Output of a DFT surrogate for real and hypothetical materials (not first-principles results).

ML-r²SCAN+rVV10 with HSE06 band edges run on Al3Sc(111) on top of BP(110) finished: electron barrier = 1.3 eV
ML-r²SCAN+rVV10 with HSE06 band edges run on Ga(010) on top of ZnO(10−10) finished: electron barrier = -0.1 eV
ML-r²SCAN+rVV10 with HSE06 band edges run on Ni(111) on top of AlF3(01−12) finished: electron barrier = 2.2 eV
ML-r²SCAN+rVV10 with HSE06 band edges run on Ir(001) on top of SrO-ended SrTiO3(001) finished: electron barrier = 1.0 eV
ML-r²SCAN+rVV10 with HSE06 band edges run on Ga(010) on top of LaInO3(001) finished: electron barrier = 1.2 eV
ML-r²SCAN+rVV10 with HSE06 band edges run on Pb(001) on top of YAlO3(001) finished: electron barrier = 3.5 eV
ML-r²SCAN+rVV10 with HSE06 band edges run on AgMg(110) on top of YF3(001) finished: electron barrier = 3.0 eV
ML-r²SCAN+rVV10 with HSE06 band edges run on TiN(001) on HfO2(101) (tetragonal zirconia structure) finished: electron barrier = 1.6 eV
ML-r²SCAN+rVV10 with HSE06 band edges run on V(110) on top of PbO(001) finished: electron barrier = 0.5 eV
ML-r²SCAN+rVV10 with HSE06 band edges run on Co(0001) on ThO2(110) (fluorite structure) finished: electron barrier = 3.0 eV
ML-r²SCAN+rVV10 with HSE06 band edges run on Cu(001) on top of MgF2(100) finished: electron barrier = 2.6 eV
ML-r²SCAN+rVV10 with HSE06 band edges run on RuAl(110) on top of YVO4(110) finished: electron barrier = 0.4 eV
ML-r²SCAN+rVV10 with HSE06 band edges run on Re(0001) on top of α-cristobalite-structured SiO2(001) finished: electron barrier = 3.4 eV
ML-r²SCAN+rVV10 with HSE06 band edges run on CuZn(110) on top of LaAlO3(10−10) finished: electron barrier = 1.9 eV
ML-r²SCAN+rVV10 with HSE06 band edges run on V(110) on top of Li2SiO3(100) finished: electron barrier = 2.0 eV
ML-r²SCAN+rVV10 with HSE06 band edges run on Cr(110) on top of ZnTiO3(10−14) finished: electron barrier = 1.0 eV